ML-r2SCAN predicts that Y2TiO2N2 [R3] (remark: without LO-TO splitting) has a highest phonon wavenumber at q = 0 (without LO–TO splitting) of 753 cm^-1.
ML-r²SCAN+rVV10 gives the (010) Hg₃UBr₆ surface [Pnnm] a surface energy of 0.17 J/m².
ML-r2SCAN gives Sc₃Re₂GeB₂ [I4cm] an estimated energy gap of 0.00 eV.
ML-r2SCAN gives a single bismuth impurity atom in fcc copper a solution energy referenced to the solute's elemental chemical potential of 1.93 eV.
ML-r²SCAN+rVV10 with HSE06 band edges predicts that F vacancy in Zn9O8F2 [P-4m2] (remark: further charges may be stable) has an E(+/0) - E_VBM of 2.49 eV.
ML-r2SCAN predicts that the (113) surface of WPt12Cu3 [P4/mmm] has a workfunction of 5.38 eV.
ML-r2SCAN gives the (221) Ti₃Sn surface [Pm3̄n] a workfunction of 3.79 eV.
ML-r2SCAN gives the (103) GaAlAsP surface [I2₁2₁2₁] a surface energy of 0.93 J/m².